Surrogate-model predictions

Compound & Theory & Remark & Result \\
\hline
LaMg$_2$(110) on V$_2$GaC(10$\bar{1}$0) & ML-predicted r2SCAN+rVV10 & - & work of interfacial separation 2 J/m² \\
YAg(111) on PdCoO$_2$(0001) & ML-predicted r2SCAN+rVV10 & - & work of interfacial separation 4.8 J/m² \\
Pm-3m FeRh(100) on P42/mnm SnO2(101) & ML-predicted r2SCAN+rVV10 & this method failed a lab check: work of separation & work of interfacial separation 3.5 J/m² \\
Zn$_2$SnO$_4$(011) [spinel (111)] on Sc$_2$O$_2$S(0001) & ML-predicted r2SCAN+rVV10 & - & work of interfacial separation 2 J/m² \\
Nb(110) on PdSe(100) & ML-predicted r2SCAN+rVV10 & this method failed a lab check: work of separation & work of interfacial separation 3.8 J/m² \\
Au(001) on Ta-ended Ta2AlC(0001) (211 MAX structure) & ML-predicted r2SCAN+rVV10 & this method has passed no lab check, and failed one on pairs that react & work of separation (WoS) 4.2 J/m² \\
Rh$_2$P(100) on ScPt(110) & ML-predicted r2SCAN+rVV10 & - & work of interfacial separation 3.9 J/m² \\
VRh$_3$(110) on LaRu$_2$(110) & ML-predicted r2SCAN+rVV10 & - & work of interfacial separation 4.8 J/m² \\
InGaSb$_2$(001) [zincblende (100)] on SnF$_4$(001) & ML-predicted r2SCAN+rVV10 & - & work of interfacial separation 0.4 J/m² \\
Au(100) on Ru$_7$B$_3$(10$\bar{1}$0) & ML-predicted r2SCAN+rVV10 & - & work of interfacial separation 3.1 J/m² \\
RuB$_2$(001) on BaPd(010) & ML-predicted r2SCAN+rVV10 & - & work of interfacial separation 2.2 J/m² \\
tetragonal MoO$_2$(001) on Ti$_3$Ge(110) & ML-predicted r2SCAN+rVV10 & - & work of interfacial separation 3.6 J/m² \\
P-3m1 HfTe2(0001) on Pnma Pt2Ge3(001) & ML-predicted r2SCAN+rVV10 & - & work of interfacial separation 0.6 J/m² \\
Im-3m Fe(110) on I-43m Pd16S7(110) & ML-predicted r2SCAN+rVV10 & - & work of interfacial separation 3.4 J/m² \\
hexagonal La(0001) on ScCl$_3$(0001) & ML-predicted r2SCAN+rVV10 & this method failed a lab check: work of separation & work of interfacial separation 0.7 J/m² \\
Mg(0001)–TiSi$_2$(001) (C54 structure) interface & ML-predicted r2SCAN+rVV10 & this method has passed no lab check, and failed one on pairs that react & work of separation (WoS) 1.7 J/m² \\